1. BiGaSn2Se5 (C2/c): ML-r2SCAN+rVV10 shifted to the HSE06 gap c-axis refractive index at 589 nm 4.43